Surrogate-model predictions

Within ML-HSE, the iron–sodium complex (Fe_i–Na_Ga) in hexagonal gallium nitride is found to have an Eb (positive = bound) for n-type limit, EF = Ec of 1.12 eV.
Within ML-HSE, F on O's site next to Mo on Al's site in alpha-Al2O3 [R-3c] (remark: shallow levels aren't counted) is found to have a (3+/2+) CTL below the CBM of 5.93 eV.